* Mg5Pt (P-62m), (10-10) surface: ML-r²SCAN surface energy σ 0.87 J m-2
* Ba<sub>2</sub>LaPd<sub>4</sub>Sn<sub>3</sub> (P-4m2, no. 115): ML-r²SCAN plasma frequency ω<sub>p</sub> 2.99 eV
* P<sub>4</sub>PbSiV<sub>2</sub> (I-4, no. 82), (100) surface plane: ML-RPBE DFT-RPBE adsorption energy E<sub>ads</sub> of H -0.18 eV
* InGaAs (In fraction 0.875)–Al<sub>0.4375</sub>Ga<sub>0.5625</sub>As<sub>0.4375</sub>Sb<sub>0.5625</sub> heterointerface, (001) orientation, at the in-plane lattice constant of InP: ML-HSE06 with spin–orbit coupling (remark: this method failed a lab check) conduction band offset E<sub>c</sub>(Al<sub>0.4375</sub>Ga<sub>0.5625</sub>As<sub>0.4375</sub>Sb<sub>0.5625</sub>) − E<sub>c</sub>(In<sub>0.875</sub>Ga<sub>0.125</sub>As) 1.10 eV